Machine-learning estimates, not calculations

surrogate r²SCAN+rVV10 run on Hf(0001) on KCl(001) (rock salt structure) (remark: this method failed a lab check: a work of adhesion's change between two substrates) finished: work of separation = 0.5 J/m²
surrogate r²SCAN+rVV10 run on monoclinic TaTe2(20-1) grown on cubic LaCd(111) finished: work of separation = 1.5 J/m²
surrogate r²SCAN+rVV10 run on cubic NbC(100) grown on tetragonal Co2B(101) finished: work of separation = 3.7 J/m²
surrogate r²SCAN+rVV10 run on cubic CoSi2(110) grown on tetragonal Mg2NF(001) (remark: this method failed a lab check: work of separation) finished: work of separation = 1.2 J/m²
surrogate r²SCAN+rVV10 run on I4/mmm Sr3Ti2O7(001) on P-31m PbSb2O6(10-12) finished: work of separation = 1.3 J/m²
surrogate r²SCAN+rVV10 run on Fm-3m PbF2(110) on Fd-3m Mg2GeO4(110) finished: work of separation = 1.3 J/m²
surrogate r²SCAN+rVV10 run on tetragonal In(110) grown on tetragonal Pt2Si(100) finished: work of separation = 2.3 J/m²
surrogate r²SCAN+rVV10 run on Pca21 CoAsS(010) on Fm-3m Rb2Se(110) finished: work of separation = 0.4 J/m²